a Bi2Te3 (0001)/CuGaSe2 (110) junction, lattice match 2 was studied in ML-r2SCAN+rVV10 with HSE06 band edges, where its Ev(film) - Ev(substrate) equals -0.11 eV.
Within ML-r2SCAN+rVV10 with HSE06 band edges, a Ta2O5 (100)/NaHF2 (01-12) junction is found to have an Ev(film) - Ev(substrate) of 2.53 eV.
a Rb2HgO2 (001)/NiCl2 (0001) junction was studied in ML-r2SCAN+rVV10 with HSE06 band edges, where its Ev(film) - Ev(substrate) equals 2.32 eV.
Within ML-r2SCAN+rVV10 with HSE06 band edges, a RuAl2 (001)/RbSmS2 (10-14) junction (remark: 4f levels left out) is found to have an Ev(film) - Ev(substrate) of 2.49 eV.
a La2SiO5 (010)/BaSe3 (100) junction was studied in ML-r2SCAN+rVV10 with HSE06 band edges, where its Ev(film) - Ev(substrate) equals -1.84 eV.
a Bi2OS2 (001)/rhombohedral GeTe (11-20) junction was studied in ML-r2SCAN+rVV10 with HSE06 band edges, where its Ev(film) - Ev(substrate) equals -1.03 eV.
a tetragonal BaTiO3 (110)/Ca2Ga2O5 (110) junction was studied in ML-r2SCAN+rVV10 with HSE06 band edges, where its Ev(film) - Ev(substrate) equals -0.81 eV.
Within ML-r2SCAN+rVV10 with HSE06 band edges, a KNdS2 (10-14)/Ba3MgNb2O9 (01-11) junction (remark: 4f levels left out) is found to have an Ev(film) - Ev(substrate) of 1.91 eV.
a Na2HgO2 (110)/ZrCoBi (110) junction was studied in ML-r2SCAN+rVV10 with HSE06 band edges, where its Ev(film) - Ev(substrate) equals -2.26 eV.
Within ML-r2SCAN+rVV10 with HSE06 band edges, an orthorhombic BiVO4 (010)/Pb2ZrTiO6 (100) [perovskite (110)] junction is found to have an Ev(film) - Ev(substrate) of -0.90 eV.
Within ML-r2SCAN+rVV10 with HSE06 band edges, P3121 BaZnO2(10-10) on Fd-3m Ge(100) is found to have an Ev(film) - Ev(substrate) of -2.83 eV.
a polar orthorhombic ZrO2 (100)/GdNbO4 (010) junction, lattice match 2 was studied in ML-r2SCAN+rVV10 with HSE06 band edges (remark: 4f levels left out), where its Ev(film) - Ev(substrate) equals 0.21 eV.
a SrF2 (111)/GeS (100) junction was studied in ML-r2SCAN+rVV10 with HSE06 band edges, where its Ev(film) - Ev(substrate) equals -4.52 eV.
a Bi2O2Se (101)/GaF3 (10-14) junction was studied in ML-r2SCAN+rVV10 with HSE06 band edges, where its Ev(film) - Ev(substrate) equals 5.46 eV.
a Ba2Bi2O5 (100)/CuAlS2 (101) junction was studied in ML-r2SCAN+rVV10 with HSE06 band edges, where its Ev(film) - Ev(substrate) equals -0.89 eV.
a Nd2O2S (0001)/AgInSe2 (101) junction was studied in ML-r2SCAN+rVV10 with HSE06 band edges (remark: 4f levels left out), where its Ev(film) - Ev(substrate) equals -0.73 eV.
a NaF (100)/SrY2O4 (001) junction was studied in ML-r2SCAN+rVV10 with HSE06 band edges, where its Ev(film) - Ev(substrate) equals -3.27 eV.
Within ML-r2SCAN+rVV10 with HSE06 band edges, a FeF2 (101)/AlInP2 (100) [zincblende (110)] junction is found to have an Ev(film) - Ev(substrate) of -0.59 eV.
Within ML-r2SCAN+rVV10 with HSE06 band edges, a ZnFe2O4 (100)/TiPtGe (100) junction is found to have an Ev(film) - Ev(substrate) of -1.65 eV.
Within ML-r2SCAN+rVV10 with HSE06 band edges, a NaF (100)/Ca2V2O7 (101) junction is found to have an Ev(film) - Ev(substrate) of -1.77 eV.
Within ML-r2SCAN+rVV10 with HSE06 band edges, a NaMgF3 (010)/monoclinic Ga2O3 (100) junction is found to have an Ev(film) - Ev(substrate) of -2.23 eV.
Within ML-r2SCAN+rVV10 with HSE06 band edges, Pnma LaYO3(100) on P42/mnm SnO2(100) is found to have an Ev(film) - Ev(substrate) of 0.36 eV.
Within ML-r2SCAN+rVV10 with HSE06 band edges, P42/mnm MgF2(100) on Pmn21 Cu2HgSiSe4(110) is found to have an Ev(film) - Ev(substrate) of -5.93 eV.
a KMgF3 (100)/TiP2S6 (110) junction was studied in ML-r2SCAN+rVV10 with HSE06 band edges, where its Ev(film) - Ev(substrate) equals -2.35 eV.